Throughout this document, values are a machine-learned model's estimates of what the named functional would produce, not calculations or measurements. Some random noise has been added.

Result for an extra titanium atom between lattice sites at the plane of contact between Ni3Ge and Si (110) (remark: an idealized interface), ML-r2SCAN meta-GGA level, interfacial dopant segregation energy: -1.88 eV.
ML-r2SCAN meta-GGA predicts the film-substrate work of separation (including relaxation, with the impurity remaining on the surface where it is more stable) for the Ir (001)/corundum-structured Ga2O3 (11-20) stack with oxygen impurities at 6.5e14 cm⁻² between the layers (remark: not checked against measurements) to be 1.05 J m-2.
ML-HSE06 hybrid DFT puts the association energy (energy cost of separating the pair) for neutral defects for Y on Ga's site next to interstitial Cr in zinc-blende GaP (F-43m) at 0.5 eV.
For diamond-cubic Ge (Fd-3m) containing the Al_i defect attached to a vacancy decorated with two Ga on adjacent substitutional sites, the ML-HSE06 hybrid DFT trap binding energy (last interstitial only, all species neutral, positive if trapped) is 4.62 eV.
When an interface between Hf4CuSi4 (relaxed from COD 7213544) and Si (100) containing an extra platinum atom between lattice sites (remark: an idealized interface) is treated with ML-r2SCAN meta-GGA, the segregation energy per atom (most stable interface position minus a position inside the semiconductor) is -2.90 eV.
For a system consisting of the dopant-decorated vacancy C3BV in Si (remark: all defects neutral), the ML-HSE06 hybrid DFT total cluster binding energy is 2.7 eV.
Note on NiGe (111) covered first with carbon at a dose of 1.1e15 cm^-2 and then with TiN (001) (remark: not checked against measurements): work of separation after relaxation with ML-r2SCAN meta-GGA is about 0.30 J m-2.
ML-r2SCAN+rVV10 | an interface holding 12.1 oxygen atoms per square nanometre between Pb (001) and Ta-terminated TaB2 (0001) (remark: this method has passed no lab check, and failed one on pairs that react) | work of separation (relaxed separated slabs minus the joined interface, per unit area, with the impurity on its preferred side) | 0.68 J m-2
This section concerns an interstitial zirconium atom adjacent to tungsten on a lattice site in α-Ge, whose binding energy (positive if they attract) (between neutral defects) in ML-HSE06 hybrid DFT is 2.1 eV.
In the case of Al (001)/LiF (001) with 11.3 aluminum atoms per square nanometre between film and substrate (remark: this method failed a lab check: a work of adhesion's change between two substrates), the relaxed adhesion energy (work per area to split the interface, minimized over which surface keeps the impurity) from ML-r2SCAN+rVV10 is 0.06 J m-2.
In the case of a single silver interstitial where Ti (hcp) meets Si (100) (remark: an idealized interface), the segregation energy (final minus initial energy as the dopant leaves the semiconductor interior for the best interface site) from ML-r2SCAN meta-GGA is -2.27 eV.
For a complex of cadmium at the germanium position and scandium at the germanium position (CdGe–ScGe) in zinc-blende Si0.5Ge0.5 (F-43m, ordered alloy), the ML-HSE06 hybrid DFT pairing energy for neutral defects (energy released on pairing) is 0.7 eV.
